In place of calculations or measurements, all entries below give a machine-learned model's estimate of what the named method would yield. Some random noise has been added.

We report the ML-estimated HSE06 neutral binding energy (referenced to the two isolated neutral defects, positive if pairing is favoured) for a complex of vanadium at an interstitial site and an interstitial vanadium atom at nearest-neighbour separation in SiGe, ordered as zinc blende (the real alloy is random) as 0.92 eV.
ML-estimated r2SCAN+rVV10 puts the work of adhesion (energy per area to part the interface into relaxed surfaces, leaving the impurity where the energy is lower) for RuO2(110) (rutile structure) covered first with 9.4 atoms of C per square nanometre and then with Au(111) (remark: this method has passed no lab check, and failed one on pairs that react) at 0.66 J/m².
ML-estimated r2SCAN+rVV10 separation energy per unit area (after relaxation, impurity kept on the side that minimizes the energy) for the Sn(100)/ZrN(110) (rock salt structure) interface after the addition of B at an areal density of 7.3 nm^-2 (remark: this method has passed no lab check, and failed one on pairs that react): about 1.8 J/m2.
Method: ML-estimated r2SCAN; property: dopant segregation energy; structure: Sn on the Ge sublattice at the interface of Ge(110) with an overlayer of Mo3Ge (A15) (remark: an idealized interface); value: 0.0 eV.
For the best-site segregation energy for the Sn (white tin)/Si(111) heterointerface hosting the Nb interstitial (remark: an idealized interface), the ML-estimated r2SCAN value is about -1.78 eV.
Within ML-estimated r2SCAN+rVV10, the relaxed work of separation (cost per unit area of detaching the film, with the impurity on the more favourable face) for the RuAl(110)/TiC(001) (rock salt structure) boundary decorated with 8.0e14 H atoms per square centimetre (remark: this method has passed no lab check, and failed one on pairs that react) comes to 1.8 J/m².
As for GeO2 (P42/mnm) with interstitial Cl sitting right next to Cd occupying one Ge site, the pair dissociation energy (energy needed to split the neutral pair into isolated neutral defects) with ML-estimated HSE06 comes out at 2.5 eV.
Applied to a pair of adjacent defects in bulk hexagonal BN comprising the Br_N substitutional defect and the Ag interstitial, ML-estimated HSE06 gives the pair stabilization energy (energy saved by combining two neutral defects into a neutral complex) as about 2.1 eV.
The work of separation for the Ga(010)/Ta-ended TaN(10-11) (tungsten carbide structure) interface with S at a dose of 5.2e14 cm^-2 (remark: not checked against measurements), according to ML-estimated r2SCAN, is 1.0 J/m2.
Note on an interface between Ni3Sb (relaxed from COD 1537947) and Si(111) containing an interstitial N atom (remark: an idealized interface): dopant segregation energy with ML-estimated r2SCAN is -1.4 eV.
For the CuZn(110)/GaN(10-10) (wurtzite structure) stack with 1.2e15 atoms/cm² of Mn between the layers (remark: this method failed its lab check), the work of separation after relaxation at the ML-estimated r2SCAN+rVV10 level of theory is 2.7 J/m².
For the relaxed work of separation for Sn(100) in contact with MoN(0001) (δ-MoN structure) across an interface containing 3.5 atoms of O per square nanometre (remark: this method has passed no lab check, and failed one on pairs that react), the ML-estimated r2SCAN+rVV10 value is about 1.3 J/m².
Based on ML-estimated HSE06, the pair stabilization energy (energy saved by combining two neutral defects into a neutral complex) for the nearest-neighbour pair of substitutional Br on the Si site and an interstitial Zn atom in SiGe, ordered as zinc blende (the real alloy is random) is estimated at 2.3 eV.
ML-estimated HSE06 puts the binding energy (drop in energy from two distant neutral defects to one neutral pair) for the nearest-neighbour pair of Se substituting for Si and the Ag interstitial in silicon at 0.7 eV.
Result for the Fe-on-Ga substitution and the Mo_i defect side by side in zinc-blende GaSb, ML-estimated HSE06 level, pair binding strength (energy by which the neutral pair lies below its separate neutral constituents): 1.8 eV.
